These calculated values have been blurred a little, so none is exact

Q: What does approximate HSE06 hybrid DFT give for a vacancy of Si next to interstitial Li in alpha-quartz SiO2 (P3221) (remark: the host may rearrange around v_Si–Li_i(+1))?
A: The binding energy (positive if they attract) (Fermi level at the valence band's top) is 0.11 eV.

Q: What does approximate HSE06 hybrid DFT give for O at an interstitial site (O_i) in 4H-SiC?
A: The transition level below conduction band (+1/0) is 2.57 eV.

Q: What does approximate HSE06 hybrid DFT give for the Zr–vacancy complex (Zr_Hf–Va_O) in monoclinic HfO2 (P21/c, monoclinic)?
A: The binding energy (positive if they attract) (Zr_Hf(0) + v_O(+1) → Zr_Hf–v_O(+1)) is 0.01 eV.

Q: What does approximate HSE06 hybrid DFT give for the Cl–F complex (Cl_O–F_O) in alpha-Al2O3 (R-3c, rhombohedral) (remark: a lower state of Cl_O–F_O(+3) may be missing)?
A: The binding energy (positive if they attract) (Fermi level at the valence band's top) is 0.04 eV.